AuPb<sub>2</sub>/6H-SiC (0001) stack | ML-r2SCAN meta-GGA | specific interfacial energy 1.77 J/m^2
NbPd<sub>3</sub>/CdS (10-10) stack | ML-r2SCAN meta-GGA | specific interfacial energy 0.78 J/m^2
V<sub>3</sub>Pd/AlP (001) stack | ML-r2SCAN meta-GGA | specific interfacial energy 0.58 J/m^2
Hf3Rh5 on β-Ga2O3(-201) | ML-r2SCAN meta-GGA | specific interfacial energy -0.67 J/m^2
MgB<sub>2</sub>/Si (111) stack | ML-r2SCAN meta-GGA | specific interfacial energy 0.92 J/m^2
Pd5In3 on GaN(000-1) | ML-r2SCAN meta-GGA | specific interfacial energy 1.64 J/m^2
LaIr<sub>5</sub>/ZnTe (001) stack | ML-r2SCAN meta-GGA | specific interfacial energy -0.44 J/m^2
Sc<sub>3</sub>RuC<sub>4</sub>/CdSe (0001) stack | ML-r2SCAN meta-GGA | specific interfacial energy -1.26 J/m^2